Machine-learning estimates, not calculations

| Crystal | Method | Remark | W_sep [J/m²] |
|---|---|---|---|
| SrZnO2(001) [Pnma] with a Rb2PtCl6(111) [Fm-3m] overlayer | ML-predicted r²SCAN+rVV10 | - | 0.7 |
| P-3m1 Sb2Te(0001) on P4/mmm TiAlN2(001) [rock salt (100)] | ML-predicted r²SCAN+rVV10 | - | 1.01 |
| V(100) [Im-3m] with a ScAl3(110) [Pm-3m] overlayer | ML-predicted r²SCAN+rVV10 | - | 3.91 |
| Pt2Si(100) [I4/mmm] with a NiMnSb(110) [F-43m] overlayer | ML-predicted r²SCAN+rVV10 | - | 2.49 |
| TiN(100) [Fm-3m] with a Fe2B(211) [I4/mcm] overlayer | ML-predicted r²SCAN+rVV10 | - | 2.26 |
| Pd2B(110) [Pnnm] with an Y2C(0001) [R-3m] overlayer | ML-predicted r²SCAN+rVV10 | - | 2.97 |
| NaBr(100) [Fm-3m] with a Ga2Te5(121) [I4/m] overlayer | ML-predicted r²SCAN+rVV10 | - | 0.22 |
| NiAl(110) on Ta2O5(111) | ML-predicted r²SCAN+rVV10 | this method failed a lab check: a work of adhesion's change between two substrates | 1.03 |